# Approximate values from a learned model (not simulated directly)

We ran ML-r2SCAN+rVV10 on orthorhombic Ba4Be2Se3O3 (Pmm2) and found that its distance to the next conduction band is 0.40 eV.
We ran ML-DFT (r2SCAN) on La3YGa12Ni4 (I4mm) and found that its lowest plasma frequency is 2.63 eV.
When trigonal CaHfTeO6 (P-31c) is calculated with ML-DFT (r2SCAN), the electron mass (along c) is 1.67 m_e.
When orthorhombic Sc7Ge2Se2 (Imm2) is calculated with ML-DFT (PBEsol), the states at Fermi level is 0.79 per eV per atom.
We ran ML-DFT (r2SCAN) on TiCa3 (P63/mmc) and found that its mean interband ε2 from 800 to 2500 nm is 31.4.
When orthorhombic MgGa2TiO6 (Pna2_1) is calculated with ML-DFT (r2SCAN), the estimated least direct gap is 3.81 eV.
We ran ML-r2SCAN+rVV10 on Sr2TeAt2 (P61) and found that its highest phonon frequency is 152 cm-1.
We ran ML-DFT (r2SCAN) on orthorhombic La4HgAu21O21 (Immm) and found that its unscreened plasma energy of free electrons is 1.54 eV.